BaCa3La6Sb12Sc2 (space group No. 10) by ML-r2SCAN+rVV10 -> electronic DOS g(EF) 0.234 per eV per atom